| Crystal | Space group | Case | Theory | Remark | Result |
|---|---|---|---|---|---|
| CsNi2SbTi2 | I-42d, tetragonal | - | ML-r2SCAN meta-GGA | without LO-TO splitting | top zone-centre optical mode 286 cm^-1 |
| O8RbRhS2 | C2/m, monoclinic | - | ML-r2SCANh | - | ΔHf -1.5 eV atom⁻¹ |
| Ru5Si3 | P4/mmm, tetragonal | - | ML-r2SCAN meta-GGA | - | shear modulus 135 GPa |
| Zn0.4375Cd0.5625Se/In0.4375Al0.4375Ga0.125As0.875P0.125 on InP(001) | - | - | ML-HSE06+SOC | this method failed a lab check | valence band offset ΔEv (positive if lower in In0.4375Al0.4375Ga0.125As0.875P0.125) -0.6 eV |
| Zr in Rh at 650 K | - | - | ML-r2SCAN meta-GGA | - | segregation free energy at grain boundaries (ΔF_seg) -0.6 eV |
| Zr2Ga on InGaP2(001) | - | - | ML-r2SCAN with HSE06 band edges | this method failed a lab check | ΦBn 0.7 eV |
| Ga7Si5U4 | I4/mmm, tetragonal | - | ML-r2SCAN meta-GGA | - | ΔHf -0.3 eV atom⁻¹ |
| AuSn on O-terminated diamond(111) | - | - | ML-r2SCAN meta-GGA | - | interface energy -1.9 J/m2 |
| Ba7GeN16SrZr7 | R-3m, rhombohedral | - | ML-r2SCAN meta-GGA | - | hole eff. mass 0.8 m₀ |
| Li3Be6Al7Zn2S20 | I-42m | - | ML-r2SCAN meta-GGA | - | conduction-band effective mass 0.5 m₀ |
| TiSi2 (001) [Cmcm] on a Ca2Sn (100) substrate | - | - | ML-r2SCAN+rVV10 with HSE06 band edges | this method failed a lab check | ΦBn 0.4 eV |
| InAs0.875P0.125/Si on InP(001) | - | - | ML-HSE06+SOC | this method failed a lab check | valence band offset ΔEv (positive if lower in Si) 0.1 eV |
| CaLa3N4 | Pm-3m, cubic | (221) surface | ML-DFT-LDA | - | WF 3.0 eV |
| Ge36Hf36Se22Si6 glass | - | - | ML-r2SCAN+rVV10 | a learned potential made the glass | energy of formation -0.6 eV atom⁻¹ |
| interface between Sb (0001) and HfSiO4 (101) (zircon structure) | - | - | ML-r2SCAN+rVV10 | this method failed a lab check | separation work 0.5 J/m2 |
| B2O2S | P-3m1, trigonal | - | ML-r2SCAN+rVV10 | - | direction-averaged phonon thermal conductivity of the isotopically pure crystal at 300 K from the Boltzmann transport equation with r2SCAN 30 W/mK |